Estimated by a model fitted to DFT

Crystal  Method  Remark  Result
cubic FeSi(100)/hexagonal AlN(0001)A interface  ML-predicted r²SCAN+rVV10  -  separation work 2.6 J m-2
cubic TmAu(100)/tetragonal Fe2B(001) interface  ML-predicted r²SCAN+rVV10  -  separation work 4.19 J m-2
Fm-3m KH(110) on C2/m Al2O3(100)  ML-predicted r²SCAN+rVV10  -  separation work 0.85 J m-2
film of Os(0001) on β-NaFeO2-type MgSiN2(100)  ML-predicted r²SCAN+rVV10  this method failed its lab check  ideal work of separation (W_sep) 2.57 J m-2
Fm-3m LaH2(111) on P6/mmm NbAu2(11-20)  ML-predicted r²SCAN+rVV10  -  separation work 2.47 J m-2
tetragonal PdHg(101)/tetragonal HfO2(001) interface  ML-predicted r²SCAN+rVV10  this method failed a lab check: work of separation  separation work 0.7 J m-2
Cmcm Hf3AlN(001) on P21/c Ba3P14(010)  ML-predicted r²SCAN+rVV10  this method failed a lab check: work of separation  separation work 2.28 J m-2
Pm-3m YbIn(110) on Pm-3m Ca3PN(110)  ML-predicted r²SCAN+rVV10  this method failed a lab check: work of separation  separation work 1.11 J m-2
spinel ZnCr2O4(100)/orthorhombic Sr3Sn2O7(100) interface  ML-predicted r²SCAN+rVV10  -  separation work 1.61 J m-2
orthorhombic Ru2Si(001)/tetragonal La2O2Te(102) interface  ML-predicted r²SCAN+rVV10  this method failed a lab check: work of separation  separation work 1.2 J m-2
hexagonal TaSi2(0001)/bcc Nb(100) interface  ML-predicted r²SCAN+rVV10  -  separation work 4.4 J m-2
cubic RbCaF3(100)/trigonal Te(10-10) interface  ML-predicted r²SCAN+rVV10  -  separation work 0.25 J m-2
film of Ca(001) on FeB-type HfSi(111)  ML-predicted r²SCAN+rVV10  this method has passed no lab check, and failed one on pairs that react  ideal work of separation (W_sep) 1.74 J m-2
Ti(0001) on Ti-ended Ti2AlN(0001) (211 MAX structure)  ML-predicted r²SCAN+rVV10  this method has passed no lab check, and failed one on pairs that react  ideal work of separation (W_sep) 4.62 J m-2
P63/mmc Lu(10-10) on Pnnm CaCl2(010)  ML-predicted r²SCAN+rVV10  this method failed a lab check: work of separation  separation work 0.8 J m-2
film of Ce(111) on GeO2(110) (rutile type)  ML-predicted r²SCAN+rVV10  this method failed a lab check: a work of adhesion's change between two substrates  ideal work of separation (W_sep) 2.59 J m-2